{"formula": "Ba3NbP4", "sg": "No. 62", "case": "(P_Nb + Nb_P) defect complex, charge: 0", "xc": "ML-r2SCAN+rVV10", "formation energy of a pair of neighbouring anti-site defects [eV]": 2.77}
{"formula": "ZrNiP", "sg": "No. 189", "case": "(Zr_Ni + Ni_Zr) defect complex, charge: 0", "xc": "ML-r2SCAN", "formation energy of a pair of neighbouring anti-site defects [eV]": 3.07}
{"formula": "Eu5Lu3Se8S4", "sg": "Fm-3m", "case": "Eu and Lu on each other's sites, charge: 0", "xc": "ML-r2SCAN", "formation energy of a pair of neighbouring anti-site defects [eV]": 0.84}
{"formula": "Zr2SbSe2", "sg": "No. 11", "case": "(Zr_Sb + Sb_Zr) defect complex, charge: 0", "xc": "ML-r2SCAN", "formation energy of a pair of neighbouring anti-site defects [eV]": 4.47}
{"formula": "AgMg2InSe4", "sg": "No. 121", "case": "(In_Mg + Mg_In) defect complex, charge: 0", "xc": "ML-r2SCAN", "formation energy of a pair of neighbouring anti-site defects [eV]": 0.30}
{"formula": "V5Mo", "sg": "No. 12", "case": "interchange of one V atom and one Mo atom, charge: 0", "xc": "ML-r2SCAN", "formation energy of a pair of neighbouring anti-site defects [eV]": -0.04}
{"formula": "SrTh2LaPt", "sg": "P4/mmm", "case": "Th and Sr on each other's sites, charge: 0", "xc": "ML-r2SCAN", "formation energy of a pair of neighbouring anti-site defects [eV]": 0.41}
{"formula": "Cs2AuZn2", "sg": "No. 156", "case": "(Au_Cs + Cs_Au) defect complex, charge: 0", "xc": "ML-r2SCAN", "formation energy of a pair of neighbouring anti-site defects [eV]": 1.92}
{"formula": "Fe7TeMo12O48", "sg": "No. 32", "case": "(Fe_Mo + Mo_Fe) defect complex, charge: 0", "xc": "ML-r2SCAN", "formation energy of a pair of neighbouring anti-site defects [eV]": 2.36}
{"formula": "RhGe4", "sg": "No. 152", "case": "(Rh_Ge + Ge_Rh) defect complex, charge: 0", "xc": "ML-r2SCAN", "formation energy of a pair of neighbouring anti-site defects [eV]": 1.95}
{"formula": "ZnSiAs2", "sg": "Pmc21", "case": "Zn and Si on each other's sites, charge: 0", "xc": "ML-r2SCAN", "formation energy of a pair of neighbouring anti-site defects [eV]": 0.52}
{"formula": "C6H20CuN10", "sg": "P-1", "case": "Cu and H on each other's sites, charge: 0", "xc": "ML-r2SCAN", "formation energy of a pair of neighbouring anti-site defects [eV]": 1.08}
{"formula": "AgSe", "sg": "No. 2", "case": "(Ag_Se + Se_Ag) defect complex, charge: 0", "xc": "ML-r2SCAN", "formation energy of a pair of neighbouring anti-site defects [eV]": 1.60}
{"formula": "Bi2Ge3S6", "sg": "No. 160", "case": "(Bi_Ge + Ge_Bi) defect complex, charge: 0", "xc": "ML-r2SCAN+rVV10", "formation energy of a pair of neighbouring anti-site defects [eV]": -0.26}
{"formula": "AsLa7", "sg": "No. 215", "case": "(La_As + As_La) defect complex, charge: 0", "xc": "ML-r2SCAN", "formation energy of a pair of neighbouring anti-site defects [eV]": 1.65}
{"formula": "AlRh2", "sg": "No. 62", "case": "(Rh_Al + Al_Rh) defect complex, charge: 0", "xc": "ML-r2SCAN", "formation energy of a pair of neighbouring anti-site defects [eV]": 1.77}